Surrogate-model predictions (not simulated directly).

[ML-r²SCAN] Na2CaBi2C2O8 (P-1, triclinic): clamped-ion permittivity ε∞ computed with the r2SCAN functional = 3.78
[ML-HSE] PmCuOSe (P4/nmm): electronic dielectric constant = 6.48
[ML-r²SCAN] Zn5OS4 (I4/mmm, tetragonal): electronic dielectric constant = 6.57
[ML-r²SCAN] AlGa3P4C8 (P4/mmm, tetragonal): clamped-ion permittivity ε∞ computed with the r2SCAN functional = 7.84
[ML-HSE] AlFe3NiF11 (P-1, triclinic): electronic dielectric constant = 2.25
[ML-r²SCAN] Mg3Fe2O6 (P31m, trigonal): electronic dielectric constant = 4.24
[ML-HSE] SrAl2Se2S2 (Cccm, orthorhombic): electronic dielectric constant = 4.49
[ML-r²SCAN] SrCaLa4H6N7Cl (P3, trigonal): clamped-ion permittivity ε∞ computed with the r2SCAN functional = 4.87
[ML-HSE] Cs3PSeS3 (R3m, rhombohedral): electronic dielectric constant = 3.34
[ML-HSE] C14H10Hg2S2 (P-1, triclinic): electronic dielectric constant = 3.76
[ML-r2SCAN and HSE06] NdCO3 (C2/c): electronic dielectric constant = 3.22
[ML-r²SCAN] BeAl4S7 (C2/m, monoclinic): clamped-ion permittivity ε∞ computed with the r2SCAN functional = 5.82
[ML-HSE] Re2Os6Cl9O4F3 (P4/nmm, tetragonal): electronic dielectric constant = 5.44
[ML-r²SCAN] CaSnO3 (Pnma): electronic dielectric constant = 3.93
[ML-HSE] La3BeVS7 (P6_3, hexagonal): electronic dielectric constant = 6.56
[ML-r²SCAN] NaGaSe2 (I41/a): electronic dielectric constant = 5.24
[ML-HSE] Ba3SrZr2O8 (P-3m1, trigonal): electronic dielectric constant = 3.32
[ML-HSE] AlFe2B3O9 (R32, rhombohedral): electronic dielectric constant = 3.81
[ML-HSE] NaRa(MoO4)F (C2/c, monoclinic): electronic dielectric constant = 2.72
[ML-r2SCAN+U and HSE06] LiNiBr3 (C222, orthorhombic): electronic dielectric constant = 3.63
[ML-r²SCAN] Cd2HgH3Cl3O3 (Pmm2): electronic dielectric constant = 3.50
[ML-HSE] SrY2Te4 (I-42d): electronic dielectric constant = 9.1
[ML-HSE] Ca2Bi2O2Te3 (C2/m): electronic dielectric constant = 11.7
[ML-HSE] Cd2SeTe (P-4m2): electronic dielectric constant = 6.65